Within ML-r2SCAN, Mn2C2Te (No. 15) (remark: probably metallic, and in good metals electrons carry most of the heat) is found to have a κ_min of 0.783 W m-1 K-1.

Within ML-r2SCAN, ZrNi4As2 (zirconium nickel arsenide) (No. 136) (remark: probably metallic, and in good metals electrons carry most of the heat) is found to have a κ_min of 1.14 W m-1 K-1.

CaRh2SiGe (No. 129) was studied in ML-r2SCAN (remark: probably metallic, and in good metals electrons carry most of the heat), where its κ_min equals 0.90 W m-1 K-1.

Within ML-r2SCAN+rVV10, Sc2Ag3Sb3 (scandium silver antimonide) (No. 38) (remark: probably metallic, and in good metals electrons carry most of the heat) is found to have a κ_min of 0.551 W m-1 K-1.

Within ML-r2SCAN, Ba3Hf7Al2Si2Sn (No. 187) (remark: probably metallic, and in good metals electrons carry most of the heat) is found to have a κ_min of 0.518 W m-1 K-1.

the Ti-Zn-Ga compound Ti2Zn3Ga (No. 185) was studied in ML-r2SCAN (remark: probably metallic, and in good metals electrons carry most of the heat), where its κ_min equals 1.17 W m-1 K-1.

MgAu4Zn2Ga2 (Pca21) was studied in ML-r2SCAN (remark: probably metallic, and in good metals electrons carry most of the heat), where its κ_min equals 0.498 W m-1 K-1.

the Sc-Pd-Pt compound Sc2PdPt6 (No. 65) was studied in ML-r2SCAN (remark: probably metallic, and in good metals electrons carry most of the heat), where its κ_min equals 0.788 W m-1 K-1.

Within ML-r2SCAN, the Ho-Zr-Co compound HoZrCo4 (No. 216) (remark: probably metallic, and in good metals electrons carry most of the heat) is found to have a κ_min of 0.87 W m-1 K-1.

Within ML-r2SCAN, CeSn3 (C2/m) (remark: probably metallic, and in good metals electrons carry most of the heat) is found to have a κ_min of 0.460 W m-1 K-1.

Within ML-r2SCAN, Y2Pd4GaSi3 (P-4m2) (remark: probably metallic, and in good metals electrons carry most of the heat) is found to have a κ_min of 0.86 W m-1 K-1.

Within ML-r2SCAN, BaMn2O5 (barium manganese oxide) (No. 64) is found to have a κ_min of 1.25 W m-1 K-1.

Within ML-r2SCAN, MnWN2 (manganese tungsten nitride) (No. 194) (remark: probably metallic, and in good metals electrons carry most of the heat) is found to have a κ_min of 1.61 W m-1 K-1.

BiPS3 (R3m) was studied in ML-r2SCAN+rVV10, where its κ_min equals 0.450 W m-1 K-1.

Sr2RhB (strontium rhodium boride) (No. 11) was studied in ML-r2SCAN (remark: probably metallic, and in good metals electrons carry most of the heat), where its κ_min equals 0.431 W m-1 K-1.

ScNbSi2 (Amm2) was studied in ML-r2SCAN (remark: probably metallic, and in good metals electrons carry most of the heat), where its κ_min equals 1.41 W m-1 K-1.

the Ca-Ni-Sn compound Ca3Ni2Sn3 (No. 12) was studied in ML-r2SCAN (remark: probably metallic, and in good metals electrons carry most of the heat), where its κ_min equals 0.575 W m-1 K-1.

Within ML-r2SCAN, LaTiSn2 (Cmcm) (remark: probably metallic, and in good metals electrons carry most of the heat) is found to have a κ_min of 0.566 W m-1 K-1.

Within ML-r2SCAN+rVV10, C4H10AlClN2O (No. 2) is found to have a κ_min of 0.94 W m-1 K-1.

Sr7Y3O15 (strontium yttrium oxide) (No. 1) was studied in ML-r2SCAN, where its κ_min equals 1.02 W m-1 K-1.

MgGe2Se5 (No. 42) was studied in ML-r2SCAN+rVV10, where its κ_min equals 0.393 W m-1 K-1.

Within ML-r2SCAN, Tb3Fe6P11SeS3 (No. 156) is found to have a κ_min of 1.23 W m-1 K-1.

Within ML-r2SCAN, the Sr-Zn-Ga compound Sr4Zn2Ga (No. 166) (remark: probably metallic, and in good metals electrons carry most of the heat) is found to have a κ_min of 0.378 W m-1 K-1.

CaZnP2O7 (No. 2) was studied in ML-r2SCAN+U, where its κ_min equals 1.43 W m-1 K-1.